Properties predicted by machine learning for possibly hypothetical materials (not calculations)

When Pr4CuAg3 (P4/mmm) is calculated with ML-DFT-r2SCAN, the modulus of elasticity in shear is 21.1 GPa.